Surrogate-model predictions

ML-HSE run on bixbyite In2O3, complex formed by a F interstitial and a Fe interstitial (F_i–Fe_i) finished: complex binding energy (positive if bound) for F_i^-1 + Fe_i^+1 ⇌ (F_i–Fe_i)^0 = 0.64 eV
ML-predicted HSE run on wurtzite AlN, complex formed by Hf on the Al site and Nb on the Al site (HfAl–NbAl) finished: complex binding energy (positive if bound) for EF at the VBM = -0.99 eV
ML-estimated HSE run on wurtzite GaN [P63mc], Cu on Ga's site next to a vacancy of Ga finished: complex binding energy (positive if bound) for Cu_Ga^-1 + V_Ga^-1 ⇌ (Cu_Ga–V_Ga)^-2 = 0.32 eV
ML-HSE run on Si2N2O [Cmc21], Cl on O's site next to interstitial vanadium (V, which isn't a vacancy) finished: complex binding energy (positive if bound) for EF at midgap = -0.21 eV
surrogate HSE run on monoclinic ZrO2, complex formed by Ta on the Zr site and a Cl interstitial (Ta_Zr–Cl_i) finished: complex binding energy (positive if bound) for neutral defects = 1.33 eV
ML-predicted HSE run on cassiterite (SnO2), complex formed by Ca on the Sn site and W on the Sn site (CaSn–WSn) finished: complex binding energy (positive if bound) for EF at midgap = 2.23 eV
ML-HSE run on 2H-MoS2 [P63/mmc], Nb on Mo's site next to a vacancy of Mo finished: complex binding energy (positive if bound) for neutral defects = 0.34 eV
estimated HSE run on baddeleyite-type HfO2, complex formed by Be on the Hf site and Si on the Hf site (BeHf–SiHf) finished: complex binding energy (positive if bound) for Be_Hf^-2 + Si_Hf^0 ⇌ (Be_Hf–Si_Hf)^-2 = 0.83 eV